Machine-learning estimates, not calculations

| formula | symmetry | system | method | result |
|---|---|---|---|---|
| diamond cubic Si | Fd-3m | Al on Si's site next to interstitial Mn | ML-estimated HSE06 | pairing energy (isolated defects minus complex) for neutral defects 1.69 eV |
| quartz (SiO$_{2}$) | P3$_{2}$21, No. 154 | Te substitutional on O adjacent to an interstitial Cr atom | ML-HSE06 | pairing energy (isolated defects minus complex) for (Te$_{O}$-Cr$_{i}$)[3+] formed from Te$_{O}$[+] + Cr$_{i}$[2+] -0.9 eV |
| rutile TiO$_{2}$ | P4$_{2}$/mnm, No. 136 | Hf substitutional on Ti adjacent to an interstitial Li atom | estimated HSE06 | pairing energy (isolated defects minus complex) for Fermi energy at mid-gap -0.1 eV |
| Ga1 N1 | - | native Ga interstitial adjacent to a native N interstitial | estimated HSE06 | pairing energy (isolated defects minus complex) for Fermi energy at mid-gap 1.92 eV |